Estimates for ideal, clean interfaces

ZnRh$_2$O$_4$(111) covered by Ti$_5$Al$_2$C$_3$(0001) | ML-estimated r²SCAN+rVV10 (remark: this method failed a lab check: work of separation) | work of separation 4 J/m²